Calculated results with some random noise added

We ran approximate r2SCAN meta-GGA on diffusion of the As_P-V_P complex in InP [No. 216] (zinc-blende, q = +1) and found that its ΔE_m for 3D migration is 2.66 eV.